# Output of a DFT surrogate for materials that may not exist

ML-DFT-r2SCAN gives the Rh/β-Ga₂O₃(100) metal-semiconductor junction a specific interface energy γi of 2.51 J m-2. ML-r2SCAN+rVV10 with HSE06 band edges predicts that I41/amd CaCrO4(101) on Fd-3m Si(110), fit 2 has a valence band offset ΔEv (positive if lower in Si) of -2.98 eV. ML-r2SCAN with HSE06 band edges gives the Pt₇Cu/GaAs(001) metal-semiconductor junction (remark: this method failed a lab check) an n-type SBH of 0.70 eV. ML-DFT-HSE06 gives Np₁₄P₄Cl₄F₆ (P1̄, #2) a predicted Eg of 0.00 eV. ML-r2SCAN with HSE06's shift gives a-SrGeOx (Sr:Ge = 89:11) (remark: a learned potential made the glass; this method failed a lab check) a predicted Tauc bandgap Eg of 3.75 eV. ML-r2SCAN+rVV10 gives Cs3OAt (P63/mmc) a mh* of 6.2 m₀. an ML model of a dielectric-dependent hybrid with spin–orbit coupling gives PbZr0.25Ge0.75O3/Ba0.5Sr0.5TiO3 on KTaO3(001) (remark: this method failed a lab check) a valence band offset ΔEv (positive if lower in Ba₀.₅Sr₀.₅TiO₃) of 0.49 eV. ML-r2SCAN with HSE06 band edges predicts that Li vacancy in Li2ZnSiSe4 (I-4) (remark: further charges may be stable) has a (-1/0) acceptor level above the valence band of 0.70 eV. ML-DFT-r2SCAN gives AuScTe3 (P63/mmc) (remark: without LO-TO splitting) a highest Γ-point phonon frequency of 227 cm^-1. ML-r2SCAN+rVV10 gives the Pt(100)/1L SnSe junction a work of separation without relaxation of 2.66 J m-2. ML-DFT-r2SCAN gives amorphous HfO₂ covered by crystalline Pt₃Ni, interfacial oxygen 4.5 nm⁻² (remark: a learned potential made the glass; this method failed a lab check) an EWF of 5.96 eV. ML-HSE06 with spin–orbit coupling predicts that the Al₀.₆₈₇₅Ga₀.₃₁₂₅As₀.₄₃₇₅P₀.₁₈₇₅Sb₀.₃₇₅–In₀.₅₆₂₅Al₀.₄₃₇₅As₀.₁₈₇₅P₀.₈₁₂₅ heterointerface, strained to GaAs (001) (remark: this method failed a lab check) has a valence band offset ΔEv (positive if lower in In₀.₅₆₂₅Al₀.₄₃₇₅As₀.₁₈₇₅P₀.₈₁₂₅) of 0.74 eV.